ScNiCuP (F-43m); ML-r²SCAN; plasma energy: 4.56 eV
Pu3Sc2TeI16 (P1); ML-HSE06 with spin-orbit coupling where it matters, over all directions; average electron effective mass: 11.2 m_e
InP–Mg0.3125Hg0.6875Se heterointerface on a (001) In0.5Ga0.5As substrate; ML-HSE06+SOC (remark: this method failed a lab check); valence band offset ΔEv (positive if lower in Hg0.6875Mg0.3125Se): -0.01 eV
melt-quenched amorphous Zn0.6Te0.18Nb0.17Hf0.05O1.48; ML-r²SCAN (remark: a learned potential made the glass); dielectric constant κ (static): 17.3
Np3Si2SnTe3 (P4/nmm); ML-r²SCAN; electron-phonon resistivity at 300 K: 50 μΩ cm
Mg0.3125Hg0.6875Se–GaSb0.375As0.625 heterointerface on a (001) InAs substrate; ML-HSE06+SOC (remark: this method failed a lab check); valence band offset ΔEv (positive if lower in GaAs0.625Sb0.375): -0.92 eV
TaCuP (F-43m); ML-r²SCAN; plasma energy: 5.15 eV
Zr2Ag on Ge(001); ML-r2SCAN with HSE06 band edges (remark: this method failed a lab check); Ec − EF at the interface: 0.42 eV
La3Zr3C2Br6Cl2 (P4/mmm); ML-r2SCAN+D4; estimated band gap Eg: 0.00 eV
YSn2Al2 (I4/mmm), (112) surface; ML-r²SCAN; E_vac − EF: 4.12 eV
Rb2VCl5 (Fmm2); ML-r2SCAN+U+rVV10 and HSE06; εs: 5.72
MgAl2SiAs4 (I-4); ML-r2SCAN+rVV10; bulk modulus K: 73 GPa
Cu7Se (Fm-3m); ML-r²SCAN; estimated band gap Eg: 0.00 eV
MgCdTe2 (P-4m2), neutral Cd vacancy, Cd-rich; ML-r²SCAN; formation energy: 3.34 eV
In0.1875Ga0.8125As0.3125Sb0.6875–GaSb0.75As0.25 heterointerface on a (110) InAs substrate; ML-HSE06+SOC (remark: this method failed a lab check); valence band offset ΔEv (positive if lower in GaAs0.25Sb0.75): -0.05 eV
NaSi2As3 (P42/nmc), As antisite on the Si site; ML-HSE (remark: further charges may be stable); (-/0) defect level above the top of the valence band: 0.74 eV